# Output of a DFT surrogate

With ML-r²SCAN+rVV10 with HSE06 band edges, we obtain for a film of Bi(0001) on MgO(001) (rock salt structure) a Schottky barrier to the conduction band of 4.19 eV.

Calculations on a film of Al(111) on Nb2O5(110) (B-type pentoxide structure) with ML-r²SCAN+rVV10 with HSE06 band edges yield a Schottky barrier to the conduction band of 0.48 eV.

With ML-r²SCAN+rVV10 with HSE06 band edges, we obtain for a film of TiN(001) on B2O3(01−11) (trigonal boria structure) a Schottky barrier to the conduction band of 1.88 eV.

With ML-r²SCAN+rVV10 with HSE06 band edges, we obtain for a film of CuAu(101) on HfO2(111) (baddeleyite structure) a Schottky barrier to the conduction band of 2.04 eV.

With ML-r²SCAN+rVV10 with HSE06 band edges, we obtain for Mo(110) on MgAl2O4(001) (spinel structure) a Schottky barrier to the conduction band of 2.84 eV.

Calculations on a film of Ni(001) on MgWO4(010) (wolframite structure) with ML-r²SCAN+rVV10 with HSE06 band edges yield a Schottky barrier to the conduction band of 0.74 eV.

With ML-r²SCAN+rVV10 with HSE06 band edges, we obtain for a film of Cu3Au(111) on Sc2Si2O7(111) (thortveitite structure) a Schottky barrier to the conduction band of 2.34 eV.

Calculations on CuAu(101) on Si3N4(0001) (α-silicon nitride structure) with ML-r²SCAN+rVV10 with HSE06 band edges yield a Schottky barrier to the conduction band of 4.20 eV.

Calculations on a film of TiN(001) on ZrO2(−111) (baddeleyite structure) with ML-r²SCAN+rVV10 with HSE06 band edges yield a Schottky barrier to the conduction band of 0.95 eV.

Calculations on a film of Al(001) on BaWO4(101) (scheelite structure) with ML-r²SCAN+rVV10 with HSE06 band edges yield a Schottky barrier to the conduction band of 1.89 eV.

With ML-r²SCAN+rVV10 with HSE06 band edges, we obtain for a film of Sb(0001) on BaO-ended BaSnO3(001) (cubic perovskite structure) a Schottky barrier to the conduction band of 0.62 eV.

Calculations on a film of Cd(0001) on BaSO4(100) (baryte structure) with ML-r²SCAN+rVV10 with HSE06 band edges yield a Schottky barrier to the conduction band of 2.94 eV.

Calculations on a film of Cu3Au(111) on HfO2(100) (polar orthorhombic hafnia structure) with ML-r²SCAN+rVV10 with HSE06 band edges yield a Schottky barrier to the conduction band of 1.94 eV.

With ML-r²SCAN+rVV10 with HSE06 band edges, we obtain for a film of Cr(110) on Li-ended LiAlO2(101) (γ-LiAlO2 structure) a Schottky barrier to the conduction band of 1.86 eV.

With ML-r²SCAN+rVV10 with HSE06 band edges, we obtain for a film of Nb(110) on BeAl2O4(100) (olivine structure) a Schottky barrier to the conduction band of 4.35 eV.

With ML-r²SCAN+rVV10 with HSE06 band edges, we obtain for Ti(0001) on ZrO2(−111) (baddeleyite structure) a Schottky barrier to the conduction band of 1.03 eV.

Calculations on a film of CuAu(101) on BiOCl(001) (matlockite structure) with ML-r²SCAN+rVV10 with HSE06 band edges yield a Schottky barrier to the conduction band of 0.08 eV.

Calculations on a film of Zn(0001) on Li3PO4(010) (lithiophosphate structure) with ML-r²SCAN+rVV10 with HSE06 band edges yield a Schottky barrier to the conduction band of 4.28 eV.

With ML-r²SCAN+rVV10 with HSE06 band edges, we obtain for a film of Pb(001) on SnO2(110) (rutile structure) a Schottky barrier to the conduction band of -0.48 eV.

Calculations on Ir(111) on HfGeO4(112) (scheelite structure) with ML-r²SCAN+rVV10 with HSE06 band edges yield a Schottky barrier to the conduction band of 3.15 eV.

With ML-r²SCAN+rVV10 with HSE06 band edges, we obtain for a film of Ir(111) on CaF2(110) (fluorite structure) a Schottky barrier to the conduction band of 5.15 eV.

With ML-r²SCAN+rVV10 with HSE06 band edges, we obtain for CuAu(101) on Sr-ended SrHfO3(101) (orthorhombic perovskite structure) a Schottky barrier to the conduction band of 2.98 eV.

With ML-r²SCAN+rVV10 with HSE06 band edges, we obtain for Sn(100) on V2O5(001) (shcherbinaite structure) a Schottky barrier to the conduction band of 0.49 eV.

With ML-r²SCAN+rVV10 with HSE06 band edges, we obtain for CoAl(110) on Ta2O5(100) (B-type pentoxide structure) a Schottky barrier to the conduction band of 0.90 eV.

Calculations on Re(0001) on Mg-ended KMgF3(001) (cubic perovskite structure) with ML-r²SCAN+rVV10 with HSE06 band edges yield a Schottky barrier to the conduction band of 4.68 eV.

With ML-r²SCAN+rVV10 with HSE06 band edges, we obtain for a film of Al(111) on LaPO4(010) (monazite structure) a Schottky barrier to the conduction band of 2.75 eV.

With ML-r²SCAN+rVV10 with HSE06 band edges, we obtain for Ni(111) on BeO(10−10) (wurtzite structure) a Schottky barrier to the conduction band of 5.39 eV.

With ML-r²SCAN+rVV10 with HSE06 band edges, we obtain for a film of RuAl(110) on BaO-ended BaSnO3(001) (cubic perovskite structure) a Schottky barrier to the conduction band of -0.43 eV.

Calculations on a film of Nb(110) on Mg-ended KMgF3(001) (cubic perovskite structure) with ML-r²SCAN+rVV10 with HSE06 band edges yield a Schottky barrier to the conduction band of 3.48 eV.

Calculations on a film of K(110) on LaGaO3(010) (orthorhombic perovskite structure) with ML-r²SCAN+rVV10 with HSE06 band edges yield a Schottky barrier to the conduction band of 2.01 eV.

Calculations on a film of Cu(001) on TiO2(101) (anatase structure) with ML-r²SCAN+rVV10 with HSE06 band edges yield a Schottky barrier to the conduction band of 0.13 eV.

With ML-r²SCAN+rVV10 with HSE06 band edges, we obtain for a film of Au(111) on Y2SiO5(001) (X2 oxyorthosilicate structure) a Schottky barrier to the conduction band of 4.23 eV.